Machine-learning estimates, not calculations

Calculations on a C–Cl defect pair ($\mathrm{C_{Zr}}$–$\mathrm{Cl_{O}}$) in baddeleyite (zirconia) with ML-DFT-HSE06 yield a pairing energy ($\mathrm{C_{Zr}}$[2+] + $\mathrm{Cl_{O}}$[3+] → ($\mathrm{C_{Zr}}$-$\mathrm{Cl_{O}}$)[5+], positive = bound) of 1.92 eV.
Calculations on a Be–H defect pair ($\mathrm{Be_{i}}$–$\mathrm{H_{i}}$) in monoclinic hafnium oxide with ML-predicted DFT-HSE06 yield a pairing energy ($\mathrm{Be_{i}}$[2+] + $\mathrm{H_{i}}$[+] → ($\mathrm{Be_{i}}$-$\mathrm{H_{i}}$)[3+], positive = bound) of -0.31 eV.